Estimates for ideal, clean interfaces

{"formula": "P-3m1 MgBe2N2(10-11) on Pm-3m KMgF3(110)", "xc": "ML-estimated r²SCAN+rVV10", "work of interfacial separation [J m-2]": 0.65}
{"formula": "HfC (001) (rock salt type) covered by Ca (111)", "xc": "ML-estimated r²SCAN+rVV10", "remark": "this method has passed no lab check, and failed one on pairs that react", "work of separation (WoS) [J m-2]": 1.7}
{"formula": "body-centered cubic Ta (100) on top of trirutile-type Bi2MgO6 (100)", "xc": "ML-estimated r²SCAN+rVV10", "remark": "this method failed a lab check: work of separation", "work of interfacial separation [J m-2]": 6.18}
{"formula": "orthorhombic CuTe (001) on top of trigonal Co2AlSi2 (01-11)", "xc": "ML-estimated r²SCAN+rVV10", "work of interfacial separation [J m-2]": 0.56}
{"formula": "I-43d Bi4Ge3O12(100) on Fm-3m SrTe(100)", "xc": "ML-estimated r²SCAN+rVV10", "work of interfacial separation [J m-2]": 0.89}
{"formula": "CaCu5-type ThIr5 (10-10) on top of trigonal CaSb2O6 (11-20)", "xc": "ML-estimated r²SCAN+rVV10", "remark": "this method failed a lab check: work of separation", "work of interfacial separation [J m-2]": 3.6}
{"formula": "anti-K2NiF4-type Ca4P2O (001) on top of tetragonal CuGaS2 (110)", "xc": "ML-estimated r²SCAN+rVV10", "work of interfacial separation [J m-2]": 0.83}
{"formula": "rhombohedral SmSI (0001) on top of cubic ZnS (110)", "xc": "ML-estimated r²SCAN+rVV10", "work of interfacial separation [J m-2]": 0.19}
{"formula": "TiAl(101) on VSi2(0001) (C40 structure)", "xc": "ML-estimated r²SCAN+rVV10", "remark": "this method has passed no lab check, and failed one on pairs that react", "work of separation (WoS) [J m-2]": 3.66}
{"formula": "cubic CoGa (111) on top of cubic LaRu2 (111)", "xc": "ML-estimated r²SCAN+rVV10", "work of interfacial separation [J m-2]": 3.18}
{"formula": "R-3m Pt3Te4(0001) on Pm-3m FeNi3(100)", "xc": "ML-estimated r²SCAN+rVV10", "work of interfacial separation [J m-2]": 2.13}
{"formula": "cubic SrPd2 (100) on top of cubic GaAs (100)", "xc": "ML-estimated r²SCAN+rVV10", "remark": "this method failed a lab check: work of separation", "work of interfacial separation [J m-2]": 2.41}
{"formula": "W2B (101) (CuAl2 type) covered by Cr (110)", "xc": "ML-estimated r²SCAN+rVV10", "remark": "this method has passed no lab check, and failed one on pairs that react", "work of separation (WoS) [J m-2]": 4.59}
{"formula": "tetragonal TaMoN (001) on top of hexagonal NbAu2 (10-10)", "xc": "ML-estimated r²SCAN+rVV10", "work of interfacial separation [J m-2]": 2.79}
{"formula": "cubic BP (110) on top of orthorhombic Ag2SiO3 (010)", "xc": "ML-estimated r²SCAN+rVV10", "work of interfacial separation [J m-2]": 1.86}
{"formula": "cubic Si (110) on top of tetragonal CaMoO4 (001)", "xc": "ML-estimated r²SCAN+rVV10", "work of interfacial separation [J m-2]": 0.99}